Machine-learning estimates, not calculations

* α-quartz SiO2 (space group P3221), nearest-neighbor pair of O substituting for Si and Al substituting for Si: surrogate HSE06 pair binding energy (Al_Si(-1) + O_Si(-2) → Al_Si–O_Si(-3)) -1.14 eV
* diamond (C), P_C-Sb_C complex: ML-estimated HSE06 pair binding energy at total charge +2 -3.35 eV
* rutile TiO2, nearest-neighbour configuration of a single Zr atom replacing Ti and a single Si atom replacing O: estimated HSE06 binding energy of the complex formed via Si_O(-1) + Zr_Ti(0) → Si_O–Zr_Ti(-1) -0.17 eV
* HfSiO4 (space group I41/amd), H_i defect as a nearest neighbour of La on the Hf sublattice: estimated HSE06 reaction energy gain for La_Hf(0) + H_i(+1) → La_Hf–H_i(+1) 0.19 eV
* monoclinic ZrO2, Ta occupying one Zr site with Ti at a site normally held by Zr as its nearest neighbour: ML-HSE06 binding energy for Ta_Zr(+1) + Ti_Zr(0) → Ta_Zr–Ti_Zr(+1) 0.08 eV
* hexagonal La2O3 (space group P-3m1), Ga substituting for La with the Cr_i defect as its nearest neighbour: ML-estimated HSE06 binding energy of the -3 complex 0.68 eV
* rutile SnO2, Sb on the Sn sublattice and one Be atom in an interstitial position on neighbouring sites: ML-HSE06 (remark: shallow levels aren't counted) thermodynamic charge transition level (+3/+1) from the valence band 2.67 eV
* wurtzite AlN (space group P63mc), Na at an interstitial site immediately neighbouring the Y-on-Al substitution: ML-predicted HSE06 stabilization energy of the pair in Y_Al(0) + Na_i(-1) → Y_Al–Na_i(-1) 0.74 eV